ML-r2SCAN+rVV10 gives Sr3Se2S (space group P-3m1, no. 164) an in-plane (ab) hole effective mass of 0.75 m0.

ML-r2SCAN with HSE06 band edges predicts that the Zr5Te4–Si (111) interface (remark: this method failed a lab check) has a p-SBH of 0.74 eV.

ML-r2SCAN+rVV10 shifted to the HSE06 gap gives SrIn2P2 (space group R-3m, no. 166) a static refractive index n(0) of 3.20.

ML-r2SCAN+rVV10 predicts that SiO2–BaO–Al2O3 glass (81.6 mol% SiO2, 16.3 mol% BaO, 2 mol% Al2O3) (remark: a learned potential made the glass) has a ⟨CN_cation⟩ of 4.52.